Sc-Rh-Ag-Ga compound Sc4RhAgGa2 in R-3m; ML-DFT-r2SCAN; incompressibility K: 99 GPa
Ho-Co-Ga compound HoCoGa5 in P4/mmm; ML-DFT-r2SCAN; incompressibility K: 99 GPa
PbSi3C4 in P-43m; ML-DFT-r2SCAN; incompressibility K: 193 GPa
Sc2Mn3Ga4CoIr4 in R-3m; ML-DFT-r2SCAN; incompressibility K: 154 GPa
Ge2VPt6 in C2/c; ML-r2SCAN+U; incompressibility K: 194 GPa
Ag-Zn-In compound Ag3Zn3In in I4mm; ML-DFT-r2SCAN; incompressibility K: 87 GPa
hafnium tantalum niobium carbide Hf2TaNbC4 in P2/m; ML-DFT-r2SCAN; incompressibility K: 284 GPa
V2RuPt in Cmmm; ML-DFT-r2SCAN; incompressibility K: 245 GPa
gallium copper tin fluoride GaCu2Sn2F13 in P-62m; ML-DFT-r2SCAN; incompressibility K: 48 GPa
antifluorite sodium telluride; ML-r2SCAN+rVV10; incompressibility K: 23 GPa
Sr4GaAl in C2/m; ML-DFT-r2SCAN; incompressibility K: 17 GPa
Sc3Co2IrIn3 in P-62m; ML-DFT-r2SCAN; incompressibility K: 101 GPa
Ba-Sr-Sn-Au compound Ba28Sr7Sn3Au22 in Pm; ML-DFT-r2SCAN; incompressibility K: 25 GPa
calcium bismuth oxide CaBi2O5 in Cmcm; ML-DFT-r2SCAN; incompressibility K: 98 GPa
Ca3Zr2SbN6 in C2/m; ML-DFT-r2SCAN; incompressibility K: 159 GPa
V-Ru-Au compound VRu2Au in Pm; ML-DFT-r2SCAN; incompressibility K: 240 GPa
Y2Au3Al4Si2 in Cmmm; ML-DFT-r2SCAN; incompressibility K: 111 GPa
yttrium scandium copper silicide Y2ScCu4Si4 in Immm; ML-DFT-r2SCAN; incompressibility K: 119 GPa
MgBNO in Pmc2_1; ML-DFT-r2SCAN; incompressibility K: 185 GPa
Ga2Al3Mg6Ba3Ge in C2; ML-DFT-r2SCAN; incompressibility K: 38 GPa
barium tungsten chromium oxide BaWCrO6 in P312; ML-r2SCAN+U; incompressibility K: 92 GPa
BaY2InGa2Fe3 in Pmmm; ML-DFT-r2SCAN; incompressibility K: 57 GPa
Ba-Pd-In-Al compound Ba2Pd3InAl4 in P-4m2; ML-r2SCAN+rVV10; incompressibility K: 67 GPa
yttrium mercury telluride Y7Hg2Te2 in Imm2; ML-r2SCAN+rVV10; incompressibility K: 61 GPa